1. Ce<sub>5</sub>Ge<sub>3</sub>C (space group P6<sub>3</sub>/mcm, no. 193): ML-r2SCAN meta-GGA solar energy absorption of an opaque layer 51.7 %
2. Dy<sub>2</sub>Y<sub>5</sub>Te<sub>4</sub>Ir<sub>2</sub>Pb<sub>2</sub> (space group P4/mmm, no. 123): ML-r2SCAN meta-GGA solar energy absorption of an opaque layer 58.4 %
3. Ti<sub>3</sub>Ta<sub>2</sub>Ge<sub>3</sub> (space group P6<sub>3</sub>/mcm, no. 193): ML-r2SCAN meta-GGA solar energy absorption of an opaque layer 45.1 %
4. Ba<sub>2</sub>Cu<sub>4</sub>InSn<sub>3</sub> (space group Imm2, no. 44): ML-r2SCAN meta-GGA solar energy absorption of an opaque layer 41.2 %
5. V<sub>4</sub>Ni<sub>4</sub>PtAu (space group Ima2, no. 46): ML-r2SCAN meta-GGA solar energy absorption of an opaque layer 37.6 %
6. AuIr4Ge6 (space group I-42m): ML-r2SCAN meta-GGA solar energy absorption of an opaque layer 54.5 %
7. Hf<sub>2</sub>NiIr<sub>3</sub> (space group R-3m, no. 166): ML-r2SCAN meta-GGA solar energy absorption of an opaque layer 36.4 %
8. TaCo4Zn3 (space group I4/mmm): ML-r2SCAN meta-GGA solar energy absorption of an opaque layer 44.8 %
9. Ca<sub>2</sub>Ir<sub>3</sub>Al<sub>9</sub> (space group C2/c, no. 15): ML-r2SCAN meta-GGA solar energy absorption of an opaque layer 50.1 %
10. ScNi<sub>3</sub>Pd<sub>4</sub> (space group P4/mmm, no. 123): ML-r2SCAN meta-GGA solar energy absorption of an opaque layer 37.1 %
11. S<sub>2</sub>NbAlB<sub>8</sub> (space group P6/mmm, no. 191): ML-r2SCAN meta-GGA solar energy absorption of an opaque layer 52.7 %
12. La<sub>4</sub>FeAl<sub>3</sub> (space group P4/mmm, no. 123): ML-r2SCAN meta-GGA solar energy absorption of an opaque layer 39.8 %